A fitted model's guesses (not simulated directly)

compound  symmetry  case  method  remark  result
Mo3Se4  P1  (13-2) surface  ML-r2SCAN  -  adsorption energy of H by r2SCAN 0.09 eV
film of BiTi on amorphous HfO2  -  -  ML-r2SCAN  a learned potential made the glass  unrelaxed work of separation 1.23 J/m²
Y6AlTe2  P-62m  -  ML-r2SCAN  -  phonon-limited resistivity at 300 K 113 μΩ cm
Ca2PtSnO6  P21/c  C on O's site  ML-HSE06  further charges may be stable  transition level above valence band (0/-1) 2.09 eV
TiCoSi  Pnma  single Co ↔ Si site swap, charge: 0  ML-r2SCAN  -  energy to exchange two nearby atoms 2.53 eV
a-Ga0.07Ge0.12Te0.81  -  -  ML-HSE06  a learned potential made the glass  predicted gap without tail states 1.23 eV
a-La0.66Bi0.34O1.5  -  -  ML-r2SCAN+rVV10  a learned potential made the glass  density 6.90 g/cm³
Zr3Au2Al  P4/mmm  -  ML-r2SCAN  -  plasma frequency 4.50 eV
(0 0 1) C6H6N6O3 surface  P21/m  -  ML-r2SCAN  -  surface energy 0.11 J/m²
ordered Cd0.25Zn0.75Te  P-43m  -  ML-r2SCAN  -  hole mass 0.54 m_e
Ag2ScAlSe4  I-4  -  ML-r2SCAN and r2SCAN+rVV10  -  electronic permittivity 6.23
ML ZrS2 contacted by Mo (100)  -  -  ML-r2SCAN+rVV10  -  unrelaxed work of separation 3.11 J/m²
(01-11) Ca3Mg2Zn surface  P-3m1  -  ML-r2SCAN+rVV10  -  surface energy 0.76 J/m²
Ti2AuIn  I4/mmm  -  ML-r2SCAN  -  plasma frequency 3.78 eV
AlSb (001) covered by Sc3RuC4  -  -  ML-r2SCAN  -  interface energy 0.17 J/m²
Si (111) covered by NbRh3  -  -  ML-r2SCAN with HSE06 band edges  this method failed a lab check  electron barrier 0.63 eV